Machine-learning estimates, not calculations

Crystal & Space group & Case & Theory & Remark & Result \\
\hline
diamond cubic Si & Fd-3m & Pd on Si's site next to Pt on Si's site & ML-predicted hybrid DFT (HSE06) & shallow levels aren't counted & acceptor level (0/−) above E$_{v}$ 0.83 eV \\
α-Al$_{2}$O$_{3}$ & - & pair made of antisite Al on the O sublattice and Mn incorporated on the Al sublattice & surrogate hybrid DFT (HSE06) & shallow levels aren't counted & double acceptor level (−/2−) above E$_{v}$ 5.85 eV \\